Q: What does ML-DFT-r2SCAN give for Co and Ga on each other's sites in Ca8Zn8Ga5Co6 (Pm) (charge: 0)?
A: The site-exchange energy for two neighboring atoms is 0.12 eV.

Task: estimate the ML-DFT-r2SCAN result for the B–Al antisite pair in Al<sub>12</sub>ZrB<sub>6</sub> (R-3m) (charge: 0).
Answer: site-exchange energy for two neighboring atoms 2.77 eV

Q: What does ML-DFT-r2SCAN give for the Bi–I antisite pair in Bi<sub>3</sub>NaO<sub>4</sub>I<sub>2</sub> (Amm2) (charge: 0)?
A: The site-exchange energy for two neighboring atoms is 3.64 eV.

Q: What does ML-DFT-r2SCAN give for the La–Ta antisite pair in TaLaS<sub>4</sub> (P2<sub>1</sub>) (charge: 0)?
A: The site-exchange energy for two neighboring atoms is 3.12 eV.

Task: estimate the ML-DFT-r2SCAN result for the Al–B antisite pair in BAl<sub>3</sub>P<sub>4</sub> (P-43m) (charge: 0).
Answer: site-exchange energy for two neighboring atoms 0.11 eV

Task: estimate the ML-DFT-r2SCAN result for the In–Au antisite pair in In<sub>2</sub>Au<sub>5</sub>Ba (Immm) (charge: 0).
Answer: site-exchange energy for two neighboring atoms 0.36 eV

Q: What does ML-r²SCAN+rVV10 give for the Sb–Rb antisite pair in BeRb<sub>4</sub>Sb<sub>2</sub> (R-3m) (charge: 0)?
A: The site-exchange energy for two neighboring atoms is 3.24 eV.

Task: estimate the ML-r²SCAN+rVV10 result for the Cd–Hg antisite pair in ordered Hg<sub>0.8</sub>Cd<sub>0.2</sub>Se (P3m1) (charge: 0).
Answer: site-exchange energy for two neighboring atoms -0.11 eV

Task: estimate the ML-DFT-r2SCAN result for the Rh–Fe antisite pair in Pt<sub>5</sub>RhFe<sub>6</sub> (Immm) (charge: 0).
Answer: site-exchange energy for two neighboring atoms 0.12 eV

Q: What does ML-DFT-r2SCAN give for F and S on each other's sites in LuSF (P4/nmm) (charge: 0)?
A: The site-exchange energy for two neighboring atoms is 2.25 eV.

Q: What does ML-DFT-r2SCAN give for the Mg–Zn antisite pair in ordered Mg<sub>0.125</sub>Zn<sub>0.875</sub>O (P3m1) (charge: 0)?
A: The site-exchange energy for two neighboring atoms is -0.11 eV.

Q: What does ML-r²SCAN+rVV10 give for Ag and Al on each other's sites in AgAl3P2Se2 (P-4m2) (charge: 0)?
A: The site-exchange energy for two neighboring atoms is 1.34 eV.